Output of a DFT surrogate for real and hypothetical materials

Formula, Symmetry, Case, Method, Remark, Result
Mo6Os7Ir2N3, #189, -, ML-r²SCAN, -, bulk modulus B0 367 GPa
BaO on top of 4H-SiC, -, -, ML-r2SCAN with hybrid band edges, a learned potential made the glass; this method failed a lab check, conduction band offset of BaO with respect to 4H-SiC -0.6 eV
AlVO4, #2, vanadium-site molybdenum (Mo_{V}), ML-HSE06, further charges may be stable, ε(+/0) − Ev 3.7 eV
Ti2MnNi2Al5, #127, -, ML-r²SCAN, -, plasma frequency 2.4 eV
Ta3Ga2C(210) slab, #213, -, ML-r²SCAN, -, surface energy 2.4 J/m2
In3VO7, R3m, at 300 K, ML-r²SCAN, -, isotope-pure lattice thermal conductivity (LTC) 2.2 W/mK
amorphous Hf52La35Y13 oxide, -, -, ML-r2SCAN+rVV10, a learned potential made the glass, mass density (ρ) 7.7 g/cm³
NiScF6, R-3, -, ML-HSE06, -, predicted energy gap 3.3 eV
Cs2Na·2H2O(110) slab, #65, -, ML-r2SCAN+rVV10, -, IP 3.3 eV
Cs3BaGe2Br9, #164, -, ML-r2SCAN+rVV10, -, mh* 0.5 m_e
CdBe4Te5(110) slab, #119, -, ML-r²SCAN, -, IP 5.5 eV
Y4SnON2, I4/mmm, -, ML-r²SCAN, -, plasma frequency 2.3 eV